Rough figures, taken from calculations and perturbed at random

{"compound": "monoclinic HfO2", "system": "Sr_Hf substitutional defect adjacent to Ba occupying one Hf site", "method": "approximate HSE06", "remark": "the host may rearrange around Ba_Hf–Sr_Hf(0); the host may rearrange around Ba_Hf(0); the host may rearrange around Sr_Hf(0)", "binding energy (positive if they attract) (between neutral defects) [eV]": 2.12}